* amorphous Zr₀.₉₁Si₀.₀₉O₂: ML-r2SCAN with HSE06's shift (remark: a learned potential made the glass; this method failed a lab check) estimated Tauc gap 5.13 eV